Estimates for ideal, clean interfaces

With ML-estimated r2SCAN+rVV10, we obtain for rhodium(111) on top of Mo-terminated dimolybdenum boride (001) (remark: this method has passed no lab check, and failed one on pairs that react) a work of separation of 5.76 J/m². With ML-estimated r2SCAN+rVV10, we obtain for hexagonal cadmium sulfide (10-10) on BaCu$_2$S$_2$(101) a work of separation of 1.07 J/m².